Values estimated by a neural network (not calculations)

ML-r²SCAN+rVV10 gives hexagonal LaZn5(0001) grown on cubic TiN(100) (remark: this method failed a lab check) an interfacial work of separation of 1.58 J/m^2.

ML-r²SCAN+rVV10 gives NaCl-type LuN(100) grown on hexagonal MoP(10-10) (remark: this method failed a lab check) an interfacial work of separation of 1.22 J/m^2.

ML-r²SCAN+rVV10 gives hexagonal Hf(0001) grown on monoclinic YNbO4(010) (remark: this method failed a lab check) an interfacial work of separation of 2.21 J/m^2.

ML-r²SCAN+rVV10 predicts that SiC(100) [F-43m] grown on orthorhombic CaBr2(110) (remark: this method failed a lab check) has an interfacial work of separation of 1.01 J/m^2.

ML-r²SCAN+rVV10 gives Chevrel-phase Mo3Te4(11-20) grown on cubic RbH(100) (remark: this method failed a lab check) an interfacial work of separation of 0.34 J/m^2.

ML-r²SCAN+rVV10 gives tetragonal Ba4Sb2O(001) grown on orthorhombic MgSiN2(010) (remark: this method failed a lab check) an interfacial work of separation of 0.90 J/m^2.

ML-r²SCAN+rVV10 gives cubic ZrIr3(110) grown on cubic TiC(100) (remark: this method failed a lab check) an interfacial work of separation of 3.85 J/m^2.

ML-r²SCAN+rVV10 gives hexagonal V2AlC(0001) grown on α-SrTa2O6(100) (remark: this method failed a lab check) an interfacial work of separation of 1.80 J/m^2.

ML-r²SCAN+rVV10 predicts that hexagonal V2AlC(10-10) grown on rhombohedral RbYS2(0001) (remark: this method failed a lab check) has an interfacial work of separation of 0.25 J/m^2.

ML-r²SCAN+rVV10 gives monoclinic TaSe3(001) grown on rhombohedral RbSmS2(10-14) (remark: this method failed a lab check) an interfacial work of separation of 0.35 J/m^2.

ML-r²SCAN+rVV10 gives rhombohedral Al4C3(0001) grown on tetragonal Ti5Te4(110) (remark: this method failed a lab check) an interfacial work of separation of 0.58 J/m^2.

ML-r²SCAN+rVV10 gives rhombohedral CdCl2(0001) grown on rhombohedral AlF3(10-14) (remark: this method failed a lab check) an interfacial work of separation of 0.16 J/m^2.

ML-r²SCAN+rVV10 predicts that rhombohedral ZnCO3(10-14) grown on tetragonal Ti5Si4(001) (remark: this method failed a lab check) has an interfacial work of separation of 1.67 J/m^2.

ML-r²SCAN+rVV10 predicts that P6222 TaGe2(0001) on P-3m1 Zn3Sb2(10-11) (remark: this method failed a lab check) has an interfacial work of separation of 1.57 J/m^2.

ML-r²SCAN+rVV10 predicts that Pa-3 RuS2(100) on R-3m BaSiF6(11-20) (remark: this method failed a lab check) has an interfacial work of separation of 0.43 J/m^2.

ML-r²SCAN+rVV10 predicts that cubic PbF2(111) grown on tetragonal SnO2(110), coincidence cell 2 (remark: this method failed a lab check) has an interfacial work of separation of 1.30 J/m^2.